Figure 3. Structure of MnCl4SO6, whose ML-estimated bulk modulus is 10.2 GPa.
entry: Be0.04Mg0.96O | ML-estimated volume per atom | 8.82 Å³